Surrogate-model predictions

## bixbyite indium oxide, Hf_In–Mn_In pair
ML-hybrid DFT (HSE06) results
binding energy (positive if they attract) (between neutral defects): 0.12 eV

## m-zirconia, Y_Zr–N_i pair
ML-predicted hybrid DFT (HSE06) results
binding energy (positive if they attract) (between neutral defects): 2.53 eV

## Cu2O (Pn-3m), As on O's site next to interstitial Co
ML-estimated hybrid DFT (HSE06) results
binding energy (positive if they attract) (between neutral defects): 1.73 eV

## α-quartz SiO2 (P3221), Hf on Si's site next to S on O's site
ML-estimated hybrid DFT (HSE06) results
binding energy (positive if they attract) (Hf_Si(0) + S_O(+2) + h⁺ → Hf_Si–S_O(+3)): 2.34 eV

## zinc-blende SiGe (F-43m), Sn on Ge's site next to interstitial vanadium (V, which isn't a vacancy), an ordered alloy
ML-hybrid DFT (HSE06) results
binding energy (positive if they attract) (Fermi level at the valence band's top): 0.14 eV

## cubic cadmium telluride, I_Te–Ni_i pair
ML-hybrid DFT (HSE06) results
binding energy (positive if they attract) (I_Te(+1) + Ni_i(0) → I_Te–Ni_i(+1)): 0.11 eV

## wurtzite zinc oxide, Al_Zn–As_Zn pair
ML-estimated hybrid DFT (HSE06) results
binding energy (positive if they attract) (between neutral defects): -0.44 eV

## rutile GeO2 (P42/mnm), Li on Ge's site next to interstitial Ge
estimated hybrid DFT (HSE06) results
binding energy (positive if they attract) (Li_Ge(-2) + Ge_i(+4) → Li_Ge–Ge_i(+2)): 5.46 eV

## sphalerite zinc selenide, Br_Se–H_i pair
estimated hybrid DFT (HSE06) results
binding energy (positive if they attract) (Fermi level at the conduction band's bottom): 0.8 eV

## MgO (Fm-3m), Ge on Mg's site next to Y on Mg's site
surrogate hybrid DFT (HSE06) results
binding energy (positive if they attract) (Fermi level at mid-gap): -0.74 eV

## IGZO (P2/m), B_In–Sn_In pair, an ordered alloy
ML-hybrid DFT (HSE06) results
binding energy (positive if they attract) (B_In(0) + Sn_In(+1) → B_In–Sn_In(+1)): 0.06 eV

## wurtzite GaN (P63mc), Lu on Ga's site next to interstitial C
ML-predicted hybrid DFT (HSE06) results
binding energy (positive if they attract) (between neutral defects): 0.42 eV